Surrogate-model predictions

alpha-aluminum oxide, Hf_Al–Mn_i pair | ML-estimated HSE | binding energy (positive if they attract) (Fermi level at the valence band's top): -1.6 eV
cubic Y2O3 (Ia-3), interstitial H next to interstitial Na | surrogate HSE | binding energy (positive if they attract) (H_i(-1) + Na_i(+1) → H_i–Na_i(0)): 0.45 eV